| crystal | method | electron barrier [eV] |
|---|---|---|
| film of Ir(111) on YOF(0001) (rhombohedral oxyfluoride type) | ML-r2SCAN+rVV10 with HSE06 band edges | 4.00 |
| film of Hf(0001) on In2O3(11−20) (corundum structure) | ML-r2SCAN+rVV10 with HSE06 band edges | -0.63 |